Learned estimates of DFT results for possibly hypothetical materials:

Formula & Symmetry & Method & Effective hole mass [m₀] \\
\hline
monoclinic Cs$_8$TeMo$_7$O$_{28}$ & P2$_1$/c, No. 14 & ML-r²SCAN & 37 \\